Approximate values from a learned model for materials that may not exist (not simulated directly)

According to ML-r2SCAN+rVV10, amorphous Hf44Al43Sr13 oxide (remark: a learned potential made the glass) has a density of 6.41 g/cm³.
At the ML-r2SCAN+rVV10 level, Fm-3m HfN(100) on P-3m1 Ti2O(10-10) (remark: this method failed a lab check) shows a work of separation of 3.45 J/m².
At the ML-DFT (PBEsol) level, the (010) face of La4GeRh3 in P2_12_12, #18 shows a surface energy of 0.94 J/m².
At the ML-r2SCAN meta-GGA level, Hg2Ge3MoSeO12 in Pc, #7 (for T = 300 K) shows an isotopically pure lattice thermal conductivity of 1.56 W/(m K).
According to ML-r2SCAN meta-GGA, crystalline Nb3Ta in contact with a-HfSiO4 (remark: a learned potential made the glass) has a unrelaxed work of separation of 2.30 J/m².
At the ML-r2SCAN with HSE06 band edges level, the ZnO(0001)/YAg interface (remark: this method failed a lab check) shows an electron barrier of -0.33 eV.
According to ML-HSE06 hybrid DFT, the (130) surface of KTb2AuTe4 in Cmcm (from the bulk band edges) (remark: 4f levels left out) has an ionization potential of 4.54 eV.
At the ML-r2SCAN+rVV10 level, RbAsP2O8 in P-3, #147 shows a predicted band gap of 4.17 eV.
According to ML-HSE06 hybrid DFT, the (111) face of CoLi5Cl8 in Cmmm, #65 (from the bulk band edges) has an ionization potential of 8.27 eV.
According to ML-r2SCAN with HSE06 band edges, Ca on Li's site in Li3BS3 in Pnma (remark: further charges may be stable) has a transition level above valence band (0/-1) of 3.78 eV.
According to ML-r2SCAN with HSE06 band edges, the c-BN(001)/NbZn3 interface (remark: this method failed a lab check) has an electron barrier of 3.28 eV.
According to ML-r2SCAN meta-GGA, the (1-10) face of Pd4CoZr3C3 in P1, #1 has a work function of 3.94 eV.
According to ML-RPBE, the (001) face of CuPt3Ca2Sb4 in P-4m2, #115 has an adsorption energy of H by RPBE of 0.05 eV.
At the ML-r2SCAN meta-GGA level, Pt2Fe6Ti3Hf in P4/mmm, #123 shows a predicted band gap of 0.00 eV.
At the ML-r2SCAN meta-GGA level, LaSn3CP3S12 in P1 shows a shear modulus of 12.3 GPa.
At the ML-HSE06 hybrid DFT level, melt-quenched amorphous gallium scandium oxynitride (Sc/(Ga+Sc) = 0.25, N/(N+O) = 0.1) (remark: a learned potential made the glass) shows a predicted gap with tail states of 3.87 eV.
According to ML-r2SCAN meta-GGA, Ru3Al in contact with a-Al2O3 (remark: a learned potential made the glass) has a unrelaxed work of separation of 1.84 J/m².
According to ML-r2SCAN meta-GGA, a dilute Ru solute in Cr in Im-3m has a heat of solution from its element of 0.41 eV.
According to ML-r2SCAN meta-GGA, Ba4SrCa8Mg6Nb2 in P-3m1 has a bulk modulus of 19.1 GPa.
According to ML-r2SCAN meta-GGA, Sc7Sr in C2/m, #12 has a predicted band gap of 0.00 eV.
According to ML-r2SCAN+D3, melt-quenched amorphous S0.52Si0.3As0.18 (remark: a learned potential made the glass) has a formation energy of -0.43 eV/atom.
At the ML-r2SCAN+U level, CaZnVF6 in P-31c (at 300 K) shows an isotopically pure lattice thermal conductivity of 4.6 W/(m K).
According to ML-r2SCAN+rVV10 with HSE06 band edges, Nb(110) deposited on Li2CO3(001) has an electron barrier of 2.72 eV.
According to ML-r2SCAN+rVV10, amorphous Lu59Ta21W20 oxide (remark: a learned potential made the glass) has a Young's modulus of 90 GPa.